According to ML-HSE06 + spin-orbit coupling, an In0.5Al0.1875Ga0.3125As/Ga0.1875In0.8125P heterostructure, (110) orientation, at the in-plane lattice constant of GaAs (remark: this method failed a lab check) has a conduction band lineup (In0.8125Ga0.1875P measured from In0.5Al0.1875Ga0.3125As) of 0.11 eV.
According to ML-HSE06 + spin-orbit coupling, a CdSe/In0.25Al0.75As0.1875Sb0.8125 heterostructure, (110) orientation, at the in-plane lattice constant of ZnTe (remark: this method failed a lab check) has a conduction band lineup (In0.25Al0.75As0.1875Sb0.8125 measured from CdSe) of 1.20 eV.
According to ML-HSE06 + spin-orbit coupling, ZnSe0.75Te0.25/Ge on Ge(110) (remark: this method failed a lab check) has a conduction band lineup (Ge measured from ZnSe0.75Te0.25) of -0.16 eV.
According to ML-HSE06 + spin-orbit coupling, an Al0.5In0.5P/GaP0.1875As0.8125 heterostructure, (001) orientation, at the in-plane lattice constant of GaAs (remark: this method failed a lab check) has a conduction band lineup (GaAs0.8125P0.1875 measured from In0.5Al0.5P) of -0.03 eV.
At the ML-HSE06 + spin-orbit coupling level, an In0.75Ga0.25As0.25Sb0.75/Al0.4375Ga0.5625As0.0625Sb0.9375 heterostructure, (001) orientation, at the in-plane lattice constant of GaSb (remark: this method failed a lab check) shows a conduction band lineup (Al0.4375Ga0.5625As0.0625Sb0.9375 measured from In0.75Ga0.25As0.25Sb0.75) of 0.78 eV.
According to ML-HSE06 + spin-orbit coupling, a Hg0.25Cd0.6875Mg0.0625Te/Al0.25In0.75Sb heterostructure, (001) orientation, at the in-plane lattice constant of Cd0.3125Mg0.6875S0.1875Te0.8125 (remark: this method failed a lab check) has a conduction band lineup (In0.75Al0.25Sb measured from Hg0.25Cd0.6875Mg0.0625Te) of 0.17 eV.
At the ML-HSE06 + spin-orbit coupling level, In0.4375Ga0.5625As/Zn0.3125Cd0.375Mg0.3125S0.6875Se0.3125 on InP(001) (remark: this method failed a lab check) shows a conduction band lineup (Zn0.3125Cd0.375Mg0.3125S0.6875Se0.3125 measured from In0.4375Ga0.5625As) of 0.50 eV.
At the ML-HSE06 + spin-orbit coupling level, a Ga0.875In0.125P/CdSe heterostructure, (001) orientation, at the in-plane lattice constant of GaAs (remark: this method failed a lab check) shows a conduction band lineup (CdSe measured from In0.125Ga0.875P) of -0.77 eV.
According to ML-HSE06 + spin-orbit coupling, a Ga0.6875In0.3125Sb/InP heterostructure, (001) orientation, at the in-plane lattice constant of AlAs0.1875Sb0.8125 (remark: this method failed a lab check) has a conduction band lineup (InP measured from In0.3125Ga0.6875Sb) of -0.34 eV.
According to ML-HSE06 + spin-orbit coupling, a Ga0.5In0.5As/GaSb0.3125As0.6875 heterostructure, (110) orientation, at the in-plane lattice constant of InAs0.5625P0.4375 (remark: this method failed a lab check) has a conduction band lineup (GaAs0.6875Sb0.3125 measured from In0.5Ga0.5As) of 0.19 eV.
At the ML-HSE06 + spin-orbit coupling level, an Al0.9375Ga0.0625As0.3125Sb0.6875/InP0.375As0.625 heterostructure, (001) orientation, at the in-plane lattice constant of InP (remark: this method failed a lab check) shows a conduction band lineup (InAs0.625P0.375 measured from Al0.9375Ga0.0625As0.3125Sb0.6875) of -0.91 eV.
According to ML-HSE06 + spin-orbit coupling, a Mg0.125Zn0.875Se/In0.0625Al0.8125Ga0.125As heterostructure, (001) orientation, at the in-plane lattice constant of GaAs (remark: this method failed a lab check) has a conduction band lineup (In0.0625Al0.8125Ga0.125As measured from Zn0.875Mg0.125Se) of 0.20 eV.
At the ML-HSE06 + spin-orbit coupling level, MgS0.875Te0.125/Zn0.5625Cd0.1875Mg0.25S0.4375Se0.125Te0.4375 on GaAs(110) (remark: this method failed a lab check) shows a conduction band lineup (Zn0.5625Cd0.1875Mg0.25S0.4375Se0.125Te0.4375 measured from MgS0.875Te0.125) of -0.33 eV.
According to ML-HSE06 + spin-orbit coupling, In0.5625Ga0.4375As/Zn0.375Mg0.625Se0.75Te0.25 on Zn0.5Cd0.5Se(001) (remark: this method failed a lab check) has a conduction band lineup (Zn0.375Mg0.625Se0.75Te0.25 measured from In0.5625Ga0.4375As) of 0.92 eV.
According to ML-HSE06 + spin-orbit coupling, a GaAs/In0.125Al0.125Ga0.75P heterostructure, (001) orientation, at the in-plane lattice constant of GaAs (remark: this method failed a lab check) has a conduction band lineup (In0.125Al0.125Ga0.75P measured from GaAs) of 0.12 eV.
At the ML-HSE06 + spin-orbit coupling level, a Ga0.75In0.25As/Al0.5In0.5P heterostructure, (001) orientation, at the in-plane lattice constant of In0.3125Al0.6875As (remark: this method failed a lab check) shows a conduction band lineup (In0.5Al0.5P measured from In0.25Ga0.75As) of 0.49 eV.
At the ML-HSE06 + spin-orbit coupling level, In0.3125Ga0.6875As0.75Sb0.25/In0.25Al0.75As0.5Sb0.5 on GaAs0.5Sb0.5(001) (remark: this method failed a lab check) shows a conduction band lineup (In0.25Al0.75As0.5Sb0.5 measured from In0.3125Ga0.6875As0.75Sb0.25) of 0.81 eV.
At the ML-HSE06 + spin-orbit coupling level, a GaAs/In0.5Al0.5As0.5P0.5 heterostructure, (110) orientation, at the in-plane lattice constant of GaAs (remark: this method failed a lab check) shows a conduction band lineup (In0.5Al0.5As0.5P0.5 measured from GaAs) of 0.13 eV.
According to ML-HSE06 + spin-orbit coupling, a MgSe/Ga0.25Al0.75As heterostructure, (110) orientation, at the in-plane lattice constant of GaAs (remark: this method failed a lab check) has a conduction band lineup (Al0.75Ga0.25As measured from MgSe) of 0.05 eV.
At the ML-HSE06 + spin-orbit coupling level, CdSe/In0.125Ga0.875As0.0625Sb0.9375 on CdSe0.875Te0.125(001) (remark: this method failed a lab check) shows a conduction band lineup (In0.125Ga0.875As0.0625Sb0.9375 measured from CdSe) of 0.45 eV.
At the ML-HSE06 + spin-orbit coupling level, In0.125Al0.625Ga0.25As0.5Sb0.5/AlAs0.5625Sb0.4375 on InP(001) (remark: this method failed a lab check) shows a conduction band lineup (AlAs0.5625Sb0.4375 measured from In0.125Al0.625Ga0.25As0.5Sb0.5) of -0.17 eV.
At the ML-HSE06 + spin-orbit coupling level, a CdS0.4375Se0.3125Te0.25/AlP heterostructure, (001) orientation, at the in-plane lattice constant of InP (remark: this method failed a lab check) shows a conduction band lineup (AlP measured from CdS0.4375Se0.3125Te0.25) of 0.32 eV.
At the ML-HSE06 + spin-orbit coupling level, a GaP0.3125As0.6875/Al0.125Ga0.875As0.625Sb0.375 heterostructure, (001) orientation, at the in-plane lattice constant of GaAs (remark: this method failed a lab check) shows a conduction band lineup (Al0.125Ga0.875As0.625Sb0.375 measured from GaAs0.6875P0.3125) of 0.04 eV.
According to ML-HSE06 + spin-orbit coupling, a Cd0.625Zn0.375Se/In0.3125Ga0.6875As0.75Sb0.25 heterostructure, (110) orientation, at the in-plane lattice constant of GaSb (remark: this method failed a lab check) has a conduction band lineup (In0.3125Ga0.6875As0.75Sb0.25 measured from Zn0.375Cd0.625Se) of -0.27 eV.